Machine-learning estimates, not calculations

the rhombohedral PdCoO2(01-15)/tetragonal Ta5Si3(110) interface was studied in ML-predicted r²SCAN+rVV10, where its work of separation W_sep equals 4.37 J/m2.

R-3m KNdS2(0001) on P-3m1 Ac2O3(0001) was studied in ML-predicted r²SCAN+rVV10, where its work of separation W_sep equals 0.3 J/m2.

the rhombohedral SbI3(01-12)/tetragonal AgYTe2(101) interface was studied in ML-predicted r²SCAN+rVV10, where its work of separation W_sep equals 0.75 J/m2.

the cubic Co2MnSn(111)/hexagonal Tc(10-11) interface was studied in ML-predicted r²SCAN+rVV10, where its work of separation W_sep equals 4.99 J/m2.

Within ML-predicted r²SCAN+rVV10, the hexagonal Sr(10-11)/cubic Al(111) interface is found to have a work of separation W_sep of 1.41 J/m2.

Within ML-predicted r²SCAN+rVV10, the orthorhombic Ga(100)/hexagonal PtSn(10-11) interface is found to have a work of separation W_sep of 2.48 J/m2.

Within ML-predicted r²SCAN+rVV10, the orthorhombic IrGe(001)/cubic BaSnO3(100) interface (remark: this method failed a lab check: work of separation) is found to have a work of separation W_sep of 1.47 J/m2.

Pm-3m NiAl(110) on I-42d CuGaSe2(110) was studied in ML-predicted r²SCAN+rVV10 (remark: this method failed a lab check: work of separation), where its work of separation W_sep equals 1.13 J/m2.

Within ML-predicted r²SCAN+rVV10, the cubic ScPtSb(110)/cubic NaCl(110) interface is found to have a work of separation W_sep of 0.51 J/m2.

the orthorhombic YSi(111)/cubic HfMo2(110) interface was studied in ML-predicted r²SCAN+rVV10, where its work of separation W_sep equals 3.17 J/m2.

Within ML-predicted r²SCAN+rVV10, Fm-3m Co2FeAl(110) on P-43m Cu3TaSe4(110) (remark: this method failed a lab check: work of separation) is found to have a work of separation W_sep of 1.29 J/m2.

Within ML-predicted r²SCAN+rVV10, Fm-3m ThN(100) on Pnma GeS(100) (remark: this method failed a lab check: work of separation) is found to have a work of separation W_sep of 1.36 J/m2.